{"compound": "tetragonal vanadium monosulfide (VS)", "space_group": "#109", "method": "ML-r2SCAN+rVV10", "heat of formation [eV atom⁻¹]": -1.17}